Properties predicted by machine learning for materials that may not exist

With ML-r2SCAN, we obtain for Al2O3 with a largely disordered W3La metal gate, with 2 O/nm² at the interface (remark: a learned potential made the glass) a W_sep (unrelaxed) of 3.12 J/m². With ML-r2SCAN, we obtain for AuPt on amorphous HfSiO4 with 2 O/nm² between them (remark: a learned potential made the glass) a W_sep (unrelaxed) of 1.08 J/m². Calculations on SiO2 with a TiMo metal gate with ML-r2SCAN (remark: a learned potential made the glass) yield a W_sep (unrelaxed) of 2.85 J/m². With ML-r2SCAN, we obtain for HfO2 with a GaZr metal gate (remark: a learned potential made the glass) a W_sep (unrelaxed) of 2.29 J/m². With ML-r2SCAN, we obtain for ZrO2 with a crystalline HfAlC2 metal gate, with 4.5 O/nm² at the interface (remark: a learned potential made the glass) a W_sep (unrelaxed) of 3.94 J/m². With ML-r2SCAN, we obtain for HfSiO4 with a crystalline MoTi metal gate (remark: a learned potential made the glass) a W_sep (unrelaxed) of 2.78 J/m². Calculations on crystalline W3CaN4 on amorphous Al2O3 with ML-r2SCAN (remark: a learned potential made the glass) yield a W_sep (unrelaxed) of 1.64 J/m². With ML-r2SCAN, we obtain for HfO2 with a W3Hf metal gate (remark: a learned potential made the glass) a W_sep (unrelaxed) of 3.45 J/m².